The ML-estimated Debye θ characteristic of La3Pt4Si4 is 190 kelvin.